Learned estimates of DFT results for materials that may not exist:

compound & functional & remark & electron barrier [eV] \\
\hline
monolayer PtSe2 on VTe2 & ML-r2SCAN+rVV10 with HSE06 band edges & this method failed a lab check & 0.8 \\
Ru(10-11)/1L WSSe (S side down) & ML-r2SCAN+rVV10 with HSE06 band edges & this method failed a lab check & 0.7 \\
monolayer GaTe on Pt3Sn(111) & ML-r2SCAN+rVV10 with HSE06 band edges & this method failed a lab check & 0.8 \\
Ni(111)/1L BiOBr & ML-r2SCAN+rVV10 with HSE06 band edges & this method failed a lab check & -0.5 \\
monolayer MoSi2N4 on Al(111) & ML-r2SCAN+rVV10 with HSE06 band edges & this method failed a lab check & 0.2 \\
monolayer BiOI on As(0001) & ML-r2SCAN+rVV10 with HSE06 band edges & this method failed a lab check & -0.2 \\
Mo(111)/1L SnSe2 & ML-r2SCAN+rVV10 with HSE06 band edges & this method failed a lab check & 0.3 \\
HfTe2/1L WSSe (Se side down) & ML-r2SCAN+rVV10 with HSE06 band edges & this method failed a lab check & 1.5 \\
RhTe2/1L MoSSe (S side down) & ML-r2SCAN+rVV10 with HSE06 band edges & this method failed a lab check & 0.6 \\
NiAl(110)/1L Sb2Te3 & ML-r2SCAN+rVV10 with HSE06 band edges & this method failed a lab check & -0.3 \\
IrTe2/1L GeS & ML-r2SCAN+rVV10 with HSE06 band edges & this method failed a lab check & 1.7 \\
TaN(100)/1L phosphorene & ML-r2SCAN+rVV10 with HSE06 band edges & this method failed a lab check & 0.4 \\
monolayer ZrS3 on Os(0001) & ML-r2SCAN+rVV10 with HSE06 band edges & this method failed a lab check & 0.1 \\
monolayer ZrSe2 on Fe(110) & ML-r2SCAN+rVV10 with HSE06 band edges & this method failed a lab check & 0.3 \\
Au(100)/1L PtSe2 & ML-r2SCAN+rVV10 with HSE06 band edges & this method failed a lab check & 0.9 \\
ZrSiS/1L WSe2 & ML-r2SCAN+rVV10 with HSE06 band edges & this method failed a lab check & 1.4 \\